| compound | symmetry | functional | Young's modulus [GPa] |
|---|---|---|---|
| Ca2PrTaO6 | P21/c | ML-DFT-r2SCAN | 176 |
| rhombohedral Ca2AlZn12Pd12 | R32 | ML-DFT-r2SCAN | 95 |